# Learned estimates of DFT results for possibly hypothetical materials (not first-principles results)

ML-DFT (r2SCAN) gives Sr2Ca2TeAu3 (C2/m, monoclinic) an elastic constant C11 of 62 GPa.
ML-DFT (r2SCAN) predicts that Ca2Zn4Au3Ge (P-4m2) has a colour parameter L* of 87.4.
ML-r2SCAN+rVV10 shifted to the HSE06 gap gives InGaAsP (R3m, rhombohedral) an α_dir(589 nm) of 7.4 per μm.
ML-r2SCAN shifted to the HSE06 gap + spin-orbit coupling gives Ba3GeCl4F4 (P4mm, tetragonal) an estimated absorption onset relative to the band gap of 0.192 eV.
ML-DFT (r2SCAN) gives Sm2Ra2(CN2) (P-3m1, trigonal) an elastic constant C12 of 37 GPa.
ML-r2SCAN+rVV10 shifted to the HSE06 gap predicts that C18H14ClBrO3 (P21, monoclinic) has an ideal solar cell efficiency η (thickness L = 0.5 μm, direct absorption) of 0.5 %.
ML-DFT (r2SCAN) predicts that MoNi3 (Pmmm, orthorhombic) has a real part of the relative permittivity at 633 nm of 4.1.
ML-r2SCAN+rVV10 gives Zr6AuAl2 (P-62m) a hyperbolic window width of 0.000 eV.
ML-DFT (r2SCAN) predicts that Ni3CAs (Cmm2) has a reflectivity at 450 nm of 48.2 %.
ML-r2SCAN+rVV10 gives LaAsS (Pnma, orthorhombic) a mean atomic volume of 23.9 Å³/atom.
ML-r2SCAN+rVV10 gives amorphous Ge0.92Al0.08O0.501N0.973 (remark: a learned potential made the glass) an average bond distance of 1.899 angstrom.
ML-r2SCAN and r2SCAN+rVV10 gives Li2Y2FeS5 (Cm, monoclinic) an optical index n of 2.48.